Compound  Symmetry  Case  Theory  Ionization potential [eV]
YCrSbO6  Cc  (023) surface plane  ML-r2SCAN+U+rVV10  6.21
Y2Hf2O5S2  I4/mmm  (110) surface plane  ML-r2SCAN  5.64
Ba2MgSi4B2O14  I-42m  (312) surface plane  ML-r2SCAN  5.62
RbTiO3 (rubidium titanium oxide)  P-1  (110) surface plane  ML-r2SCAN  4.51